At the ML-DFT-r2SCAN level, tetragonal SrLa₂O₄ (strontium lanthanum oxide) in I-42d, #122 shows a high-frequency relative permittivity of 4.38. According to ML-DFT-r2SCAN, InGaAs₂(001) contacted by FeB₄ has an interfacial energy γ of 1.87 J/m2. At the ML-r²SCAN+rVV10 level, rhombohedral AlBi₃As₄O₁₄ in R3, #146 shows a modulus of elasticity in shear of 33.3 GPa. According to ML-DFT-r2SCAN, amorphous 45ZrO₂–18.3La₂O₃–36.7SiO₂ (mol%) (remark: a learned potential made the glass) has a static relative permittivity εr of 17.1. According to ML-r²SCAN+rVV10, single-layer HfS₂ on an Ir(110) electrode has a work of adhesion W_adh for rigid separation of 2.07 J/m2. At the ML-DFT-HSE06 level, orthorhombic Sr₄(SnN₂)N₂ in Pnma, #62 shows a high-frequency relative permittivity of 5.50. According to ML-DFT-r2SCAN, a (001)-oriented monoclinic Hf-Ta-Co compound HfTaCo₂ surface in P2₁/m, #11 has a work function of 4.00 eV. According to an ML model of a dielectric-dependent hybrid + spin-orbit coupling, the K₀.₅Ag₀.₅NbO₃/LaAl₀.₅In₀.₅O₃ heterojunction, strained to SrHf₀.₂₅Ti₀.₇₅O₃ (001) (remark: this method failed a lab check) has a valence band offset of K₀.₅Ag₀.₅NbO₃ with respect to LaAl₀.₅In₀.₅O₃ of 0.60 eV. At the ML-DFT-r2SCAN level, HfMnCu6 in Fm-3m shows a plasma energy ħω_p of 3.91 eV. At the ML-DFT-r2SCAN level, Cd₃Sr deposited on a-HfSiO₄ (remark: a learned potential made the glass; this method failed a lab check) shows an effective work function (EWF) of 3.65 eV. According to ML-r²SCAN+rVV10, hexagonal Mg₂Ag₂BiSb (magnesium silver bismuth antimonide) in P-6m2, #187 has a modulus of elasticity in shear of 15.3 GPa. According to ML-DFT-r2SCAN, NaLuF4 in I41/a has a high-frequency dielectric constant ε∞ (r2SCAN) of 2.20. According to ML-DFT-r2SCAN, tetragonal Ta-Nb-Mo compound Ta₂NbMo₅ in I4/mmm, #139 has an estimated bandgap energy of 0.00 eV. According to ML-DFT-r2SCAN, orthorhombic BaNb₂O₄ (barium niobium oxide) in Pbcn, #60 has a static dielectric constant of 13.3. At the ML-DFT-r2SCAN level, GaAs(110) contacted by Nb₃Te shows an interfacial energy γ of 0.58 J/m2. According to ML-DFT-r2SCAN, the (001) surface of AuInMoS4 in P1 has a specific surface energy of 0.11 J/m2.